Estimates from a network trained on simulations for real and hypothetical materials (not simulated directly).

Calculations on Al2BiLaS6 (Pmn21, orthorhombic) (temperature: 300 K) with ML-DFT-r2SCAN yield a lattice thermal conductivity κ_l in the absence of isotopic disorder of 1.4 W/m·K. Calculations on BaLi4Zn4P2Se11 (R-3) (at 300 K) with ML-r2SCAN+rVV10 yield a lattice thermal conductivity κ_l in the absence of isotopic disorder of 0.8 W/m·K. With ML-r2SCAN+rVV10, we obtain for CoAl2Se4 (P-421m) a mean κ_lat at room temperature with no phonon–isotope scattering (r2SCAN phonon BTE) of 11 W/m·K. Calculations on Sr3Co2O6 (C2/m) (at 300 K) with ML-r2SCAN+U yield a lattice thermal conductivity κ_l in the absence of isotopic disorder of 4 W/m·K. With ML-DFT-r2SCAN, we obtain for Rb2CdSiTe4 (C2) (at 300 K) a lattice thermal conductivity κ_l in the absence of isotopic disorder of 0.4 W/m·K. Calculations on Sr2CaMgAgP3 (P63/mmc) (at 300 K) with ML-r2SCAN+rVV10 yield a lattice thermal conductivity κ_l in the absence of isotopic disorder of 2.8 W/m·K. With ML-r2SCAN+U, we obtain for IrCuBa2O6 (I4/m, tetragonal) (temperature: 300 K) a lattice thermal conductivity κ_l in the absence of isotopic disorder of 3.0 W/m·K. With ML-DFT-r2SCAN, we obtain for ScKTe2 (P-421m, tetragonal) a mean κ_lat at room temperature with no phonon–isotope scattering (r2SCAN phonon BTE) of 1.7 W/m·K. Calculations on MoFr3F8 (I-42m, tetragonal) (temperature: 300 K) with ML-r2SCAN+U yield a lattice thermal conductivity κ_l in the absence of isotopic disorder of 0.5 W/m·K. Calculations on ordered Ba0.5Ca0.5O2 (Pca21, orthorhombic) (temperature: 300 K) with ML-DFT-r2SCAN yield a lattice thermal conductivity κ_l in the absence of isotopic disorder of 2.3 W/m·K. With ML-r2SCAN+U, we obtain for In7V8Mg8BO32 (P4122, tetragonal) (temperature: 300 K) a lattice thermal conductivity κ_l in the absence of isotopic disorder of 9 W/m·K. Calculations on BiZrMg2LiS6 (P-1, triclinic) with ML-DFT-r2SCAN yield a mean κ_lat at room temperature with no phonon–isotope scattering (r2SCAN phonon BTE) of 1.6 W/m·K. Calculations on Ta2Sr3O8 (I41/a, tetragonal) with ML-DFT-r2SCAN yield a mean κ_lat at room temperature with no phonon–isotope scattering (r2SCAN phonon BTE) of 2.1 W/m·K. With ML-DFT-r2SCAN, we obtain for Ca3PN3 (I-42d, tetragonal) (temperature: 300 K) a lattice thermal conductivity κ_l in the absence of isotopic disorder of 4 W/m·K. Calculations on HfAgRbSe2S (Cmcm, orthorhombic) (temperature: 300 K) with ML-DFT-r2SCAN yield a lattice thermal conductivity κ_l in the absence of isotopic disorder of 1.4 W/m·K. Calculations on In3Ba2SI3O4 (P-1, triclinic) (temperature: 300 K) with ML-r2SCAN+rVV10 yield a lattice thermal conductivity κ_l in the absence of isotopic disorder of 0.9 W/m·K.